Predictions of a model fitted to DFT for materials that may not exist:

LiCaP (space group No. 187) by ML-r2SCAN+rVV10 → vibrational Helmholtz energy A_vib at 600 K -91 meV per atom
Tb₂DyBi₆I₃O₁₂ (space group No. 6) by ML-r2SCAN → vibrational Helmholtz energy A_vib at 600 K -126 meV per atom
HgZrS₃ (space group No. 11) by ML-r2SCAN → vibrational Helmholtz energy A_vib at 600 K -161 meV per atom
MnSb₂Te₄ (space group No. 166) by ML-r2SCAN+rVV10 → vibrational Helmholtz energy A_vib at 600 K -240 meV per atom
CaYCo₂C₂ (space group No. 115) by ML-r2SCAN → vibrational Helmholtz energy A_vib at 600 K -73 meV per atom
SrZnOSe (space group Cmc21) by ML-r2SCAN → vibrational Helmholtz energy A_vib at 600 K -143 meV per atom
Fe₂CoPd₈Ru (space group No. 10) by ML-r2SCAN → vibrational Helmholtz energy A_vib at 600 K -165 meV per atom
Egyptian blue (CaCuSi₄O₁₀) by ML-r2SCAN → vibrational Helmholtz energy A_vib at 600 K -1 meV per atom
Sr6Ti2Ge10O3 (space group I4/mmm) by ML-r2SCAN → vibrational Helmholtz energy A_vib at 600 K -155 meV per atom
GaB₁₂H₂ (space group No. 8) by ML-r2SCAN → vibrational Helmholtz energy A_vib at 600 K 103 meV per atom
NdAsO₃ (space group No. 148) by ML-r2SCAN → vibrational Helmholtz energy A_vib at 600 K -79 meV per atom
Zn₂SnO₂S₂ (space group No. 12) by ML-r2SCAN → vibrational Helmholtz energy A_vib at 600 K -99 meV per atom